{"formula": "trigonal TlYMo₂O₈", "sg": "P-3m1", "xc": "ML-r²SCAN", "me* (DOS) [m0]": 3.7}
{"formula": "C6H9ClN4O5", "sg": "P-1", "xc": "ML-r²SCAN+rVV10", "me* (DOS) [m0]": 7.5}
{"formula": "Rb2GdScO4", "sg": "Pnnm", "xc": "ML-r²SCAN+rVV10", "me* (DOS) [m0]": 0.86}
{"formula": "orthorhombic Li₂TiVI₈O₂₄", "sg": "Pmmm", "xc": "ML-r²SCAN+rVV10", "me* (DOS) [m0]": 4.9}
{"formula": "orthorhombic Cs₂NaAgI₄", "sg": "Pcca", "xc": "ML-r²SCAN+rVV10", "me* (DOS) [m0]": 0.34}
{"formula": "K6OBr2Cl2", "sg": "C2/m", "xc": "ML-r²SCAN+rVV10", "me* (DOS) [m0]": 0.46}
{"formula": "monoclinic FeSn₂Br₆", "sg": "C2/m", "xc": "ML-r²SCAN+rVV10", "me* (DOS) [m0]": 2.20}
{"formula": "tetragonal LuPO₄", "sg": "I4₁/amd", "xc": "ML-r²SCAN", "me* (DOS) [m0]": 0.50}
{"formula": "triclinic BaCeAuTeSe₂", "sg": "P-1", "xc": "ML-r²SCAN+rVV10", "me* (DOS) [m0]": 2.8}
{"formula": "triclinic V₇H₁₃FeNO₉", "sg": "P-1", "xc": "ML-r²SCAN+U+rVV10", "me* (DOS) [m0]": 9.1}
{"formula": "V9O22", "sg": "P21", "xc": "ML-r²SCAN+U", "me* (DOS) [m0]": 4.5}
{"formula": "monoclinic Cs₂RbEuF₆", "sg": "P2₁/c", "xc": "ML-r²SCAN", "me* (DOS) [m0]": 24.2}